Formula & Symmetry & Case & Functional & Remark & Result \\
\hline
cubic Ba$_2$InSbO$_6$ & Fm-3m, cubic & substitutional vanadium impurity at the indium site & ML-DFT-HSE06 & further charges may be stable & (+/0) level relative to the valence band maximum 1.9 eV \\
monoclinic Zn$_7$HfPO$_4$N$_5$ & Cc, monoclinic & T = 300 K & ML-DFT-r2SCAN & - & isotopically pure lattice thermal conductivity 8 W/m-K \\
In4P6N12S & Cm & (10-3) surface & ML-DFT-r2SCAN & - & surface energy γ 1.0 J/m2 \\
monoclinic Ba$_2$MgSn$_2$N$_2$ & P2$_1$/m, monoclinic & (100) face & ML-DFT-r2SCAN & - & workfunction 3.2 eV \\
CsRb3NaLi3Ge4F24 & Pc & - & ML-r²SCAN, quasi-harmonic to first order & - & direction-averaged linear expansion coefficient α$_L$(300 K) computed with the r2SCAN functional 30 10⁻⁶/K \\
rhombohedral BaSiF$_6$ (barium fluorosilicate) & R-3m, rhombohedral & substitutional boron impurity at the silicon site (B$_\text{Si}$) & ML-DD-RSH-CAM & further charges may be stable & (+/0) level relative to the valence band maximum 2.7 eV \\
hexagonal ScP (scandium phosphide) & P6$_3$mc, hexagonal & (11-20) face & ML-r²SCAN+rVV10 & - & IP 4.9 eV \\
triclinic Gd$_2$Mg$_2$O$_5$ & P-1, triclinic & (1-10) face, from the bulk band edges & ML-DFT-HSE06 & - & IP 6.2 eV \\